Surrogate-model predictions

HfIr$_{3}$ (111) deposited on Sr$_{3}$V$_{2}$O$_{8}$ (0001) / ML-r2SCAN+rVV10 (remark: this method failed a lab check: work of separation) / separation work 1.37 J m⁻²
Ir$_{3}$Si (110) deposited on Pt (111) / ML-r2SCAN+rVV10 / separation work 4.56 J m⁻²
RuAl (111) deposited on TaNi$_{3}$ (010) / ML-r2SCAN+rVV10 / separation work 5.68 J m⁻²
NaNO$_{3}$ (0001) deposited on Rb$_{2}$Se (111) / ML-r2SCAN+rVV10 / separation work 0.25 J m⁻²
ErMg (100) deposited on LuPd (100) / ML-r2SCAN+rVV10 / separation work 2.88 J m⁻²
LaSb (100) deposited on NbGa$_{3}$ (001) / ML-r2SCAN+rVV10 / separation work 1.58 J m⁻²
CuGaSe$_{2}$ (101) deposited on Na$_{3}$AgO$_{2}$ (110) / ML-r2SCAN+rVV10 / separation work 1.65 J m⁻²
LaRu$_{2}$ (100) deposited on orthorhombic perovskite BaTiO$_{3}$ (100) / ML-r2SCAN+rVV10 (remark: this method failed a lab check: work of separation) / separation work 2.59 J m⁻²
SmSI (0001) deposited on CuCl (100) / ML-r2SCAN+rVV10 / separation work 0.25 J m⁻²
MnPd (001) deposited on TbMg (100) / ML-r2SCAN+rVV10 / separation work 2.94 J m⁻²
Ti$_{8}$Se$_{3}$ (20$\bar{1}$) deposited on AlAs (110) / ML-r2SCAN+rVV10 (remark: this method failed a lab check: work of separation) / separation work 2.66 J m⁻²
I4/mmm WSi2(101) on Pm-3m LaAlO3(110) / ML-r2SCAN+rVV10 (remark: this method failed a lab check: work of separation) / separation work 1.57 J m⁻²
Pm-3m LaPb3(111) on P42/mnm MoO2(001) / ML-r2SCAN+rVV10 / separation work 1.41 J m⁻²
trigonal Si$_{3}$N$_{4}$ (10$\bar{1}$0) deposited on Co$_{3}$O$_{4}$ (110) / ML-r2SCAN+rVV10 / separation work 3.45 J m⁻²
MgO (100) deposited on SrN$_{2}$O$_{6}$ (100) / ML-r2SCAN+rVV10 / separation work 0.38 J m⁻²
Al(001) on NiSi(210) (MnP structure) / ML-r2SCAN+rVV10 (remark: this method has passed no lab check, and failed one on pairs that react) / ideal work of separation (W$_{sep}$) 2.63 J m⁻²
Nb$_{3}$Ge (100) deposited on RbSmSe$_{2}$ (0001) / ML-r2SCAN+rVV10 (remark: this method failed a lab check: work of separation) / separation work 0.43 J m⁻²
Pm-3m ScAl3(100) on Pnma SrSnO3(010) / ML-r2SCAN+rVV10 (remark: this method failed a lab check: work of separation) / separation work 2.82 J m⁻²
rhombohedral Al$_{2}$O$_{3}$ (01$\bar{1}$2) deposited on hexagonal CuAlO$_{2}$ (11$\bar{2}$0) / ML-r2SCAN+rVV10 / separation work 1.34 J m⁻²
Ti$_{5}$Te$_{4}$ (100) deposited on TiB$_{2}$ (10$\bar{1}$2) / ML-r2SCAN+rVV10 / separation work 1.7 J m⁻²
P63/mmc PtSn(10-11) on C2 Ni5Ge3(110) / ML-r2SCAN+rVV10 / separation work 2.59 J m⁻²
Pnma NiSi(111) on R-3m RbLuO2(10-14) / ML-r2SCAN+rVV10 (remark: this method failed a lab check: work of separation) / separation work 1.07 J m⁻²
Ra (110) deposited on triclinic HfZrO$_{4}$ (001) [baddeleyite (001)] / ML-r2SCAN+rVV10 (remark: this method failed a lab check: work of separation) / separation work 0.92 J m⁻²
Ti$_{3}$Al (0001) deposited on hexagonal C (0001) / ML-r2SCAN+rVV10 / separation work 1.25 J m⁻²